Every entry in this file is a machine-learned estimate of what the listed functional would return, not a calculated or measured result. Some random noise has been added.

For an interface holding 1.6e14 atoms/cm² of P between K(110) and TaN(110) (rock salt structure) (remark: not checked against measurements), the separation energy per unit area (after relaxation, impurity kept on the side that minimizes the energy) expected from ML-r2SCAN is about 1.35 J/m².
Entry for the 1NN complex of the Sb-on-Ga substitution with Sb substituting for In in InGaZnO4: ML-HSE06 binding energy (cost of moving the two defects far apart, all species neutral) = about -0.1 eV.
The predicted binding energy (energy released when two neutral defects form a neutral pair) for one Co atom in place of a host B atom directly beside Cd occupying one B site in cubic BN, using ML-HSE06, is 1.1 eV.
If you need the dopant segregation energy for Se at a site normally held by Si at the SiGe(110) face beneath a layer of V (remark: an idealized interface), ML-r2SCAN gives -2.4 eV.
With the ML-r2SCAN functional, the bulk-to-interface transfer energy (dopant energy at the best interface site minus that in the semiconductor) for Nb at an interstitial site at the buried interface of NbCr2-covered Si(111) (remark: an idealized interface) works out to -2.5 eV.
The table lists the ML-r2SCAN interface segregation energy for the Ni interstitial at an interface site in the W/SiGe(001) stack (remark: an idealized interface) as -2.3 eV.
ML-HSE06 defect-defect binding energy for rock-salt MgO with an interstitial B atom sitting right next to H at a site normally held by O (remark: all defects neutral): 4.5 eV.
With the ML-r2SCAN functional, the solute segregation energy (energy with the dopant at its preferred interface site less that with it in the semiconductor) for substitutional S located at the Si3Ge(001)/amorphous Al0.5Ca0.5O0.91N0.23 boundary (remark: an idealized interface; a learned potential made the glass) works out to -1.5 eV.
For the amorphous Y2Zr2O7/Si3Ge(001) interface with Al substituting for Si (remark: an idealized interface; a learned potential made the glass), the bulk-to-interface transfer energy (dopant energy at the best interface site minus that in the semiconductor) at the ML-r2SCAN level of theory is about -1.2 eV.
